Neural-network predictions for known or invented materials

We ran ML-r2SCAN on Mn3Te4 (Fd-3m) and found that its density is 5.8 g/cm³. When SrPt2O4 (Fd-3m) is calculated with ML-r²SCAN+U, the density is 8.7 g/cm³. We ran ML-r2SCAN on tetragonal Ti$_{9}$C$_{2}$N (P4/mmm, tetragonal) and found that its density is 4.7 g/cm³. We ran ML-PBEsol on monoclinic RuGe$_{2}$ (C2/m, monoclinic) and found that its density is 8.9 g/cm³. When NiIr4In5 (P4/mmm) is calculated with ML-r2SCAN, the density is 14 g/cm³. We ran ML-r²SCAN+U on Ca2Y2FeNb3O14 (P2/c) and found that its density is 5.1 g/cm³. We ran ML-r2SCAN on rhombohedral Lu$_{2}$Al$_{2}$Be$_{15}$ (R$\bar{3}$m, rhombohedral) and found that its density is 4.3 g/cm³. We ran ML-r2SCAN on hexagonal SrLa$_{5}$Al$_{3}$ (P6$_{3}$/mcm, hexagonal) and found that its density is 5.1 g/cm³. When trigonal AgCrPuO$_{6}$ (P$\bar{3}$1c, trigonal) is calculated with ML-r2SCAN, the density is 7.1 g/cm³. We ran ML-r²SCAN+rVV10 on monoclinic Y$_{6}$InGe$_{2}$Se$_{3}$ (C2/m, monoclinic) and found that its density is 5.6 g/cm³. We ran ML-r2SCAN on orthorhombic TiHf$_{3}$Si$_{4}$ (Pmm2, orthorhombic) and found that its density is 8.8 g/cm³. When monoclinic SrAgScSe$_{3}$ (P2$_{1}$/m, monoclinic) is calculated with ML-r²SCAN+rVV10, the density is 5.4 g/cm³.